Machine-learning estimates for possibly hypothetical materials.

* AcCa2La3Te6 (C2/m, no. 12): ML-r2SCAN+rVV10 bare plasma frequency ω_pl 3.41 eV
* Ca4Ga4SiSnO14 (P4/nmm): ML-r2SCANh (remark: without LO-TO splitting) highest-frequency Γ mode without LO–TO splitting 975 1/cm
* Zr6In5Sn (Fm-3): ML-DFT-r2SCAN ΔE_f -0.42 eV per atom
* AlGaMgS4 (010) (Pnma, no. 62): ML-DFT-r2SCAN E_surf 0.58 J m-2